Rough figures, taken from calculations and perturbed at random.

At the approximate HSE06 + spin-orbit coupling level, the electron barrier from the first layer into the second for the AlSb/In0.75Al0.25As0.75Sb0.25 interface (substrate: GaSb(110)) is -1.3 eV.
Within the approximate hybrid DFT (HSE06) approximation, the binding energy (positive if they attract) (between neutral defects) for S on O's site next to Ti on Hf's site in monoclinic HfO2 (P21/c) takes the value about 1.4 eV.
Based on approximate hybrid DFT (HSE06), the metastable transition level below conduction band (-1/-2) for the (La(Hf) + Si(Hf)) complex in HZO (Pc, ordered alloy phase) (remark: La_Hf–Si_Hf(-1) can rearrange into a lower defect) is estimated at 0.24 eV.
We consider a Σ5(210) GB in Ir with interstitial S at site 1, for which the approximate r2SCAN (Ansatz, on a learned potential's structure, mesh ang: 32) segregation energy per defect is -1.59 eV.
With exchange and correlation described by approximate DFT (r2SCAN), the segregation energy at the deepest site for In solute in Ag at 750 K is about 0.0 eV.
System: the (Ba(Hf) + Mg(Hf)) complex in m-hafnia (remark: the host may rearrange around Ba_Hf–Mg_Hf(0); the host may rearrange around Ba_Hf–Mg_Hf(-2)); functional: approximate PBE0; transition level above valence band (0/-2): 1.22 eV.
Based on approximate hybrid DFT (HSE06), the transition level above valence band (0/-1) for the (V(B) + V(N)) complex in c-boron nitride is estimated at about 2.44 eV.
The approximate hybrid DFT (HSE06) functional places the migration barrier (in all three dimensions) for S migration by the interstitial mechanism in BN (F-43m, zinc-blende, charge 0) at 4.42 eV.
For the Ga3Co–a-HfO2 interface (remark: a learned potential made the glass; doubtful), the hole barrier at the approximate r2SCAN with HSE06 band edges level of theory is about 3.84 eV.
For a Σ3(112) boundary in tungsten (3-fold cell) with F segregated to interstitial site 1, Si to interstitial site 3 and P to the tight substitutional site, we find the approximate DFT (r2SCAN) segregation energy per defect to be about 0.15 eV.
In this work, the electron barrier for the monoclinic Pt6Si5(001)/monoclinic HfS3(001) contact (remark: this method failed a lab check: a barrier's change between two metals on one substrate) at the approximate r2SCAN+rVV10 with HSE06 band edges level is 0.1 eV.
The approximate hybrid DFT (HSE06) value of the migration barrier (in all three dimensions) for interstitial Br (Br(i)) diffusion in boron arsenide (F-43m, zinc-blende, charge state -1) is 1.08 eV.
Property: migration barrier (along [0 0 1]); system: interstitial B (B(i)) diffusion in hafnia (P21/c, monoclinic, charge state +3); approximate hybrid DFT (HSE06) value: 0.81 eV.
Modelling In on Ga's site next to Li on Ga's site in wurtzite GaN (P63mc) with approximate DFT (r2SCAN), one finds that the binding energy (positive if they attract) (In_Ga(0) + Li_Ga(-1) → In_Ga–Li_Ga(-1)) is -0.3 eV.
